Estimates for ideal, clean interfaces

Q: What does ML-r²SCAN+rVV10 give for the Cmc21 K2S3(110)/R-3m RbSmS2(0001) interface?
A: The ideal work of separation is 0.48 J m-2.

Q: What does ML-r²SCAN+rVV10 give for the Pm-3m NdHg(110)/P6/mmm CoSn(20-21) interface?
A: The ideal work of separation is 2.12 J m-2.

Q: What does ML-r²SCAN+rVV10 give for the P-3m1 Ti2O(01-11)/Pm-3m ZrIr3(100) interface?
A: The ideal work of separation is 5.28 J m-2.

Q: What does ML-r²SCAN+rVV10 give for the P21/m HfSe3(001)/R-3m Sr3P2O8(0001) interface?
A: The ideal work of separation is 0.27 J m-2.